Pd4Ag7Au (P-1), (001) surface by ML-r2SCAN+rVV10 => surface energy 1.41 J/m2
Zr2PtZn (Pmmn), (110) surface by ML-r2SCAN => surface energy 1.65 J/m2
CI3 (P63/m), (10-10) surface by ML-r2SCAN+rVV10 => surface energy 0.12 J/m2
Fe2OF4 (Amm2), (100) surface plane by ML-r2SCAN+U => surface energy 0.51 J/m2
YCdAsTe (P3m1), (11-20) surface by ML-r2SCAN+rVV10 => surface energy 0.75 J/m2
Mo2IrPd (Pmm2), (021) surface plane by ML-r2SCAN => surface energy 2.73 J/m2
LaMn3Cr4O12 (Im-3), (310) surface by ML-r2SCAN => surface energy 1.73 J/m2
ZnTe3 (P-3m1), (0001) surface plane by ML-r2SCAN+rVV10 => surface energy 0.22 J/m2
Al2HfS5 (R3m), (10-11) surface plane by ML-r2SCAN+rVV10 => surface energy 0.58 J/m2
Hf5O2 (C2/c), (11-1) surface plane by ML-r2SCAN => surface energy 2.09 J/m2
Ge5SeS4 (P21/c), (010) surface by ML-r2SCAN+rVV10 => surface energy 0.29 J/m2
Li2BeSnS4 (I-4), (100) surface by ML-r2SCAN => surface energy 0.64 J/m2
Fe3Co2Ni3As6 (P-62c), (11-20) surface by ML-r2SCAN => surface energy 1.08 J/m2
Sr3CuTi3Si2 (P-62m), (11-21) surface plane by ML-r2SCAN => surface energy 0.82 J/m2
CsBaSbS4 (Pnma), (001) surface by ML-r2SCAN+rVV10 => surface energy 0.32 J/m2
ScTi2N2 (R-3m), (10-14) surface by ML-r2SCAN => surface energy 1.68 J/m2
CsCl-type GdZn, (210) surface plane by ML-r2SCAN => surface energy 1.21 J/m2
La2NiO4 (P42/ncm), (001) surface plane by ML-r2SCAN => surface energy 1.11 J/m2
K2LiNp2S6 (C2/m), (111) surface plane by ML-r2SCAN+rVV10 => surface energy 0.39 J/m2
Th3As (P42/n), (310) surface plane by ML-r2SCAN => surface energy 1.19 J/m2
GeIrO3 (R-3), (11-23) surface plane by ML-PBEsol => surface energy 0.85 J/m2
ScAu2In (Fm-3m), (111) surface by ML-r2SCAN => surface energy 1.07 J/m2
CaLaGa2 (C2/c), (110) surface plane by ML-r2SCAN => surface energy 0.83 J/m2
Dy5Si2BO13 (I41/a), (101) surface plane by ML-r2SCAN => surface energy 1.47 J/m2
Ag2CaPS4 (I-4), (211) surface by ML-r2SCAN+rVV10 => surface energy 0.42 J/m2
MoAl2 (Fd-3m), (210) surface plane by ML-r2SCAN => surface energy 1.89 J/m2
Sc22Fe3Ge6Pt8W8C3 (P4/mmm), (001) surface by ML-r2SCAN => surface energy 1.63 J/m2
MgCo2RhC (P4/mmm), (001) surface plane by ML-r2SCAN => surface energy 2.00 J/m2
DyAuSi (P63mc), (10-10) surface plane by ML-r2SCAN => surface energy 1.67 J/m2
Sr2CaZrP2O10 (P21/m), (20-1) surface by ML-r2SCAN => surface energy 0.79 J/m2
Fr2SiF6 (Fm-3m), (100) surface plane by ML-r2SCAN => surface energy 0.14 J/m2
GdCo3Ni2 (P6/mmm), (0001) surface plane by ML-r2SCAN => surface energy 2.09 J/m2